A fitted model's guesses for known or invented materials (not calculations).

## amorphous Cu69Ti31
ML-r2SCAN meta-GGA results
remark: a learned potential made the glass; the modulus is about 15% above a fully relaxed glass's
E: 99 GPa

## amorphous Ga43Y35Mo22 oxide
ML-HSE06 hybrid DFT results
remark: a learned potential made the glass
predicted bandgap with tail states: 4.10 eV

## F2 Hf1 O1 (#29)
ML-HSE06 hybrid DFT results
predicted bandgap energy: 6.99 eV

## F17 Na2 Ni3 Sc1 Zn2 (#9)
ML-r²SCAN+U and HSE06 results
optical dielectric constant: 2.56